Approximate values from a learned model for materials that may not exist (not first-principles results)

NbCr2FeMgLiO8(112) surface (C2/m)
functional: ML-r2SCAN meta-GGA
E_vac − E_VBM: 3.87 eV

Pa2SrO6 (P-31m)
functional: ML-r2SCAN meta-GGA
optical permittivity ε_opt: 3.88

Al3Zr2Si (P6_3/mmc)
functional: ML-r2SCAN meta-GGA
bare plasma frequency ωpl: 3.47 eV

BP(110) [F-43m] with a VH2(111) [Fm-3m] overlayer, fit 2
functional: ML-r2SCAN+rVV10 with HSE06 band edges
remark: this method failed a lab check
electron injection barrier: 1.14 eV

YGa2(10-11) [P6/mmm] with a Ba3In2O6(001) [I4/mmm] overlayer
functional: ML-r2SCAN+rVV10
remark: this method failed a lab check
work of separation per unit area: 1.34 J/m^2

melt-quenched amorphous Ta0.61Hf0.23Si0.16O0.922N0.922
functional: ML-r2SCAN with HSE06's shift
remark: a learned potential made the glass; this method failed a lab check
predicted Tauc optical gap: 3.26 eV

N2H8CaB6As2 (C2/c)
functional: ML-HSE06 hybrid DFT
predicted bandgap energy: 3.05 eV

H in Al at 450 K
functional: ML-r2SCAN meta-GGA
grain boundary segregation free energy: -0.21 eV

β-(Al0.75In0.25)2O3/β-Al0.75In0.25GaO3, strained to β-Al0.25In0.25Ga1.5O3 (001)
functional: an ML model of a dielectric-dependent hybrid+SOC
remark: this method failed a lab check
conduction band step from β-Al1.5In0.5O3 to β-Al0.75In0.25GaO3: -0.38 eV

SnRh2MnO6 (P1)
functional: ML-HSE06 hybrid DFT
optical permittivity ε_opt: 6.33

Ga3Ba6O (P2_1)
functional: ML-HSE06 hybrid DFT
predicted bandgap energy: 0.00 eV

MnCuTlTe2 (I-4m2)
functional: ML-r2SCAN+rVV10
bulk modulus K: 34.7 GPa

Rh5Pd5Mn8Mg2(110) surface (P4/mmm)
functional: ML-r2SCAN meta-GGA
surface energy γ: 1.81 J/m^2

Al2Mg2S5 (P-3m1), point defect H_i
functional: an ML model of the study of a defect (r2SCAN+rVV10, against HSE06's band edges, with one trapped carrier's self-interaction removed)
remark: further charges may be stable
defect formation energy for a midgap Fermi level, minimized over the allowed atomic chemical potentials: 1.36 eV

Fe3NbBa4Br2O10(100) surface (P2_1/c), from the bulk band edges
functional: ML-r2SCAN+U+rVV10
E_vac − E_VBM: 5.74 eV

InAu on an a-HfO2 substrate
functional: ML-r2SCAN meta-GGA
remark: a learned potential made the glass; this method failed a lab check
effective work function (EWF): 4.08 eV